Neural-network predictions for materials that may not exist:

ML-r2SCAN+rVV10 predicts that the TaC(100)–single-layer GaSe interface has an unrelaxed interfacial cleavage energy of 0.61 J m-2.